Values estimated by a neural network for materials that may not exist (not simulated directly).

At the ML-r2SCAN+rVV10 level, CsCuTiSeS2 in Pnma shows a hole effective mass of 0.72 m0.

At the ML-r2SCAN meta-GGA level, glassy Fe-P-Si (35 at.% P and 6 at.% Si, balance Fe) (remark: a learned potential made the glass) shows a formation energy E_f of -0.15 eV/atom.

At the ML-r2SCAN+rVV10 level, Li₃TlTiSe₄ in C2/m, No. 12 (T/K = 300) shows an isotope-pure lattice thermal conductivity (LTC) of 0.53 W/(m K).

According to ML-r2SCAN meta-GGA, an isolated Se solute atom in face-centered cubic Rh has a dissolution energy from the elemental solute of 1.02 eV.

At the ML-r2SCAN+rVV10 with HSE06 band edges level, the hexagonal Al₅C₃N (0001)/tetragonal BaSrTi₂O₆ (110) [perovskite (100)] heterojunction shows a VBO (Al₅C₃N relative to BaSrTi₂O₆) of 2.27 eV.

According to ML-r2SCAN+U and HSE06, NaCaO2 in C2/m has a total (electronic + ionic) dielectric constant of 8.7.

At the ML-r2SCAN meta-GGA level, Cu2HfO4 in Imma shows a high-frequency dielectric constant of 6.15.

According to ML-r2SCAN+rVV10, glassy tellurium tungsten oxide (Te₀.₅₅W₀.₄₅O₂.₄₅) (remark: a learned potential made the glass) has a Young's modulus (Y) of 45.3 GPa.

According to ML-r2SCAN+rVV10, the Co (0001)/Al-terminated AlB₂ (101̄4) (aluminium diboride structure) interface (remark: this method failed a lab check) has an ideal work of separation of 3.39 J m-2.

At the ML-DD-RSH-CAM level, the point defect C_Ga in InGa₇O₁₂ in P1̄, No. 2 (remark: further charges may be stable) shows a (1+/0) level relative to the valence band maximum of 5.25 eV.

At the ML-r2SCAN with HSE06's shift level, glassy Se-Ge-Te (31 at.% Ge and 26 at.% Te, balance Se) (remark: a learned potential made the glass; this method failed a lab check) shows an estimated Tauc-plot optical bandgap of 1.00 eV.

At the ML-r2SCAN meta-GGA level, amorphous Al53Si36La11 oxynitride with 10% N (remark: a learned potential made the glass) shows an energy of formation of -2.91 eV/atom.

According to ML-r2SCAN with HSE06 band edges, Rh₃Se₈ on a 4H-SiC (0001̄) substrate (remark: this method failed a lab check) has an Ec − EF at the interface of 1.80 eV.

At the ML-r2SCAN meta-GGA level, amorphous Al₂O₃ with a crystalline Re₃RuC₄ overlayer (remark: a learned potential made the glass) shows a rigid work of separation of 1.25 J m-2.

According to ML-r2SCAN+rVV10, Sr₃ThZr₂Br₁₈ in R3̄, No. 148 (T/K = 300) has an isotope-pure lattice thermal conductivity (LTC) of 0.37 W/(m K).

According to ML-r2SCAN meta-GGA, Sr₆Ge in Cmmm, No. 65 has an E_form of -0.19 eV/atom.

At the ML-r2SCAN meta-GGA level, KCuGeP₂ in I4̄m2, No. 119 shows an E_form of -0.28 eV/atom.

At the ML-r2SCAN with HSE06's shift level, glassy BCaON (30.5 at.% B, 17.9 at.% Ca, 27.3 at.% O and 24.2 at.% N) (remark: a learned potential made the glass; this method failed a lab check) shows an estimated Tauc-plot optical bandgap of 4.73 eV.

At the ML-r2SCAN meta-GGA level, the (10-1) surface of VCo4Si16 in C2/c shows an electron work function of 4.82 eV.

According to ML-r2SCAN meta-GGA, the point defect V_Sn⁰ in Al₃Ga₃SnO₁₁ in Pmc2₁, No. 26 (tin-rich environment) has an energy of formation of 10.69 eV.

According to ML-r2SCAN+rVV10 with HSE06 band edges, the CuAu (101)/ZrO₂ (110) (polar orthorhombic hafnia structure) interface has an Ec − EF at the interface of 2.48 eV.

At the ML-r2SCAN meta-GGA level, SiO₂/HfO₂ (amorphous, dipole layer: Th oxide) (remark: a learned potential made the glass; this method failed a lab check; the HfO2 is largely crystalline) shows a ΔVth of -0.413 V.

At the ML-r2SCAN+rVV10 with HSE06 band edges level, hexagonal WS₂ (0001) with a hexagonal Mg (101̄1) overlayer (remark: this method failed a lab check) shows an Ec − EF at the interface of 0.45 eV.

At the ML-HSE06 + SOC level, the In₀.₄₃₇₅Al₀.₃₁₂₅Ga₀.₂₅P/InₓGa₁₋ₓP (x = 0.25) heterojunction, strained to GaAs (001) (remark: this method failed a lab check) shows a VBO (In₀.₄₃₇₅Al₀.₃₁₂₅Ga₀.₂₅P relative to In₀.₂₅Ga₀.₇₅P) of -0.26 eV.

At the ML-r2SCAN+rVV10 level, the (110) surface of CdInGaSe4 in I-4 shows a surface energy of 0.63 J m-2.

According to ML-r2SCAN meta-GGA, the point defect V_O⁰ in YOF in P4/nmm, No. 129 (oxygen-rich environment) has an energy of formation of 6.84 eV.

At the ML-r2SCAN+rVV10 level, ZnGa₂SbIrSe₄ in P1̄, No. 2 shows a bulk modulus of 57 GPa.

At the ML-HSE06 hybrid DFT level, Sb on Ge's site in Ge2SeS in P21/m (remark: further charges may be stable) shows a (1+/0) level relative to the valence band maximum of 1.23 eV.

At the ML-r2SCAN meta-GGA level, Sc₆Ag₅Si in P2/m, No. 10 shows a bulk modulus of 88 GPa.

According to an ML model of a learned potential, amorphous Si72Ta28 oxynitride with 18% N has a density ρ of 3.84 g cm⁻³.

According to ML-r2SCAN meta-GGA, Sr3Tl2Fe6O13 in Fd-3m has a modulus of rigidity (G) of 37.1 GPa.

At the ML-r2SCAN meta-GGA level, LaCu₂GeN in Cmcm, No. 63 shows a modulus of rigidity (G) of 61 GPa.